Properties predicted by machine learning for known or invented materials

When Nb3Zn8PN12 (P-4m2) is calculated with ML-r2SCAN meta-GGA, the electron band mass is 0.7 m₀.

When Mn(PS4)(SH) (R-3m) is calculated with ML-r²SCAN+U, the electron band mass is 1.6 m₀.

We ran ML-r²SCAN+rVV10 on Cs2Tl2IrO4 (P-1) and found that its electron band mass is 10 m₀.

We ran ML-r2SCAN meta-GGA on Li₆CdO₄ (P4₂/nmc) and found that its electron band mass is 0.5 m₀.

We ran ML-r²SCAN+rVV10 on TlSb3F18 (P-3) and found that its electron band mass is 1.0 m₀.

When Tl₂(C₂H₂O₄)(C₂O₄) (P2₁/c) is calculated with ML-r²SCAN+rVV10, the electron band mass is 3 m₀.

When Ti5V14O24 (P-3m1) is calculated with ML-r²SCAN+U, the electron band mass is 8 m₀.

We ran ML-r2SCAN meta-GGA on Fr₂K₂ZrF₁₀ (P1̄) and found that its electron band mass is 27 m₀.

We ran ML-r2SCAN meta-GGA on AcLaTb₆W₂O₁₈ (P6₃) and found that its electron band mass is 6 m₀.

When K₄Pr₃BiBr₁₂Cl₄ (P2₁/c) is calculated with ML-r²SCAN+rVV10, the electron band mass is 5 m₀.

We ran ML-r2SCAN meta-GGA on Y₂PdScO₆ (C2/m) and found that its electron band mass is 3 m₀.

When B14Se5 (P6222) is calculated with ML-r²SCAN+rVV10, the electron band mass is 0.7 m₀.

We ran ML-r²SCAN+rVV10 on NiN6O14 (Fdd2) and found that its electron band mass is 20 m₀.

We ran ML-r2SCAN meta-GGA on La(OH)Se (P2₁/m) and found that its electron band mass is 1.5 m₀.

We ran ML-r²SCAN+rVV10 on Tl₂Cu₂NpTe₄ (P1̄) and found that its electron band mass is 3 m₀.

When RaPb₄O₈ (P6₃) is calculated with ML-r2SCAN meta-GGA, the electron band mass is 0.8 m₀.

When Ca₃Al₄O₉ (Cmm2) is calculated with ML-r2SCAN meta-GGA, the electron band mass is 0.5 m₀.

We ran ML-r2SCAN meta-GGA on SrSO₄ (P6₄22) and found that its electron band mass is 0.6 m₀.

We ran ML-r²SCAN+rVV10 on Mg₂Sc₂Se₅ (C2/m) and found that its electron band mass is 0.6 m₀.

We ran ML-r²SCAN+rVV10 on TlPbOI (C2/m) and found that its electron band mass is 0.4 m₀.

We ran ML-r²SCAN+rVV10 on Bi₂Se₂ICl (P2₁) and found that its electron band mass is 0.4 m₀.

When K₂BaP₄O₁₂ (I4̄) is calculated with ML-r2SCAN meta-GGA, the electron band mass is 0.5 m₀.

We ran ML-r2SCAN meta-GGA on ordered Sc₂Se₀.₅S₂.₅ (C2/m) and found that its electron band mass is 0.4 m₀.

We ran ML-r2SCAN meta-GGA on HScS₂ (R3m) and found that its electron band mass is 0.9 m₀.

We ran ML-r2SCAN meta-GGA on Li₂Ag₂PuS₄ (C2/m) and found that its electron band mass is 9 m₀.

We ran ML-r²SCAN+rVV10 on RbBa2YTe4 (Fddd) and found that its electron band mass is 0.5 m₀.

We ran ML-r2SCAN meta-GGA on Sr₂LaTaO₆ (Pc) and found that its electron band mass is 1.5 m₀.

When Sr3Ca3Zr4Ti2O18 (P-1) is calculated with ML-r2SCAN meta-GGA, the electron band mass is 1.0 m₀.

We ran ML-r2SCAN meta-GGA on In₂₈HgSe₂₁S₂₈O (Cc) and found that its electron band mass is 0.4 m₀.

We ran ML-r²SCAN+U+rVV10 on RbAgMnBr₆ (P312) and found that its electron band mass is 4 m₀.

We ran ML-r²SCAN+U on Li₆VFe₃F₁₆ (P3̄) and found that its electron band mass is 27 m₀.

When Ra2AsAmO6 (I4/mmm) is calculated with ML-r2SCAN meta-GGA, the electron band mass is 4 m₀.